Estimated by a model fitted to DFT

surrogate r2SCAN+rVV10 predicts that I4/m Nb5Se4(110) on P4/mbm Nb3Si2(100) has a work of separation of 2.8 J/m². surrogate r2SCAN+rVV10 gives cubic MgAg(111) grown on cubic ZnSe(111)A (remark: this method failed a lab check: work of separation) a work of separation of 1.3 J/m². surrogate r2SCAN+rVV10 gives P63/mmc Co(0001) on Pnnm CaBr2(110) (remark: this method failed a lab check: work of separation) a work of separation of 0.4 J/m². surrogate r2SCAN+rVV10 gives rhombohedral Ti2O3(01-12) grown on antiperovskite K3AuO(100) (remark: this method failed a lab check: work of separation) a work of separation of 0.7 J/m². surrogate r2SCAN+rVV10 predicts that rhombohedral CuGaO2(01-12) grown on cubic BaS(100) has a work of separation of 0.7 J/m². surrogate r2SCAN+rVV10 gives cubic Rb2Te(110) grown on cubic RbI(110) a work of separation of 0.3 J/m². surrogate r2SCAN+rVV10 predicts that hexagonal Hf5Si3(0001) grown on rhombohedral Bi(0001) has a work of separation of 2 J/m². surrogate r2SCAN+rVV10 predicts that tetragonal NbAs(101) grown on cubic TaN(100) has a work of separation of 2.3 J/m². surrogate r2SCAN+rVV10 gives tetragonal PbTiO3(210) grown on cubic BaZrO3(100) a work of separation of 1.8 J/m². surrogate r2SCAN+rVV10 gives CrB-type NiB(110) grown on tetragonal Zr9S2(101) a work of separation of 4.5 J/m². surrogate r2SCAN+rVV10 gives fergusonite GdNbO4(010) grown on hexagonal BN(0001) a work of separation of 0.3 J/m². surrogate r2SCAN+rVV10 predicts that P42/mnm MnO2(100) on I-42d CuPN2(101) has a work of separation of 1.6 J/m². surrogate r2SCAN+rVV10 predicts that cubic Cs2PtCl6(100) grown on orthorhombic K2S3(010) has a work of separation of 0.4 J/m². surrogate r2SCAN+rVV10 gives hexagonal Ru(0001) grown on monoclinic Nb6C5(11-1) a work of separation of 4.1 J/m². surrogate r2SCAN+rVV10 predicts that cubic MgAg(100) grown on rhombohedral LaAlO3(01-12) (remark: this method failed a lab check: work of separation) has a work of separation of 1.2 J/m². surrogate r2SCAN+rVV10 gives orthorhombic Na2PtO2(011) grown on chalcopyrite AgAlTe2(101) a work of separation of 0.4 J/m².